Estimated by a model fitted to DFT

Within ML-r²SCAN+rVV10, Fe3Al(110) on a Bi2OS2(001) substrate (remark: this method failed a lab check: work of separation) is found to have a work per unit area to separate the interface into two free surfaces of 2.09 J/m^2.